Estimates for ideal, clean interfaces

{"compound": "interface between W (110) and TiSi₂ (111) (C49 structure)", "method": "ML-estimated r²SCAN+rVV10", "remark": "this method has passed no lab check, and failed one on pairs that react", "work of separation [J/m²]": 4.28}
{"compound": "P2₁3 CoSi (110) grown on Fm3̄m CoO (100)", "method": "ML-estimated r²SCAN+rVV10", "remark": "this method failed a lab check: work of separation", "work of separation [J/m²]": 1.38}
{"compound": "Pmmn RuB₂ (001) grown on I4/mcm Mo₅Si₃ (110)", "method": "ML-estimated r²SCAN+rVV10", "work of separation [J/m²]": 4.84}
{"compound": "Cmcm V₂B₃ (111) grown on P3̄m1 Li₂CeP₂ (0001)", "method": "ML-estimated r²SCAN+rVV10", "remark": "this method failed a lab check: work of separation", "work of separation [J/m²]": 1.57}
{"compound": "I4/mmm Gd₂BiO₂ (101) grown on P4̄2₁m BaSe₃ (001)", "method": "ML-estimated r²SCAN+rVV10", "remark": "this method failed a lab check: work of separation", "work of separation [J/m²]": 1.22}
{"compound": "P6̄m2 NbN (101̄1) grown on C2/m BiS₂ (110)", "method": "ML-estimated r²SCAN+rVV10", "remark": "this method failed a lab check: work of separation", "work of separation [J/m²]": 3.47}
{"compound": "R3̄m CuInO₂ (011̄2) grown on Pbam Pb₃O₄ (110)", "method": "ML-estimated r²SCAN+rVV10", "work of separation [J/m²]": 1.2}
{"compound": "I4/mcm Pt₃Ge (211) grown on R3̄m Sr₃V₂O₈ (0001)", "method": "ML-estimated r²SCAN+rVV10", "remark": "this method failed a lab check: work of separation", "work of separation [J/m²]": 1}
{"compound": "interface between TiAl (101) and WSi₂ (101) (molybdenum disilicide type)", "method": "ML-estimated r²SCAN+rVV10", "remark": "this method has passed no lab check, and failed one on pairs that react", "work of separation [J/m²]": 3.45}
{"compound": "Cmcm ZrSi₂ (010) grown on Pnma Co₂Si (100)", "method": "ML-estimated r²SCAN+rVV10", "work of separation [J/m²]": 5.74}
{"compound": "Pm3̄m NdZn (110) grown on R3̄ ZnTiO₃ (0001)", "method": "ML-estimated r²SCAN+rVV10", "remark": "this method failed a lab check: work of separation", "work of separation [J/m²]": 1.89}
{"compound": "Pnma YF₃ (010) grown on P4/nmm SrHBr (001)", "method": "ML-estimated r²SCAN+rVV10", "work of separation [J/m²]": 0.32}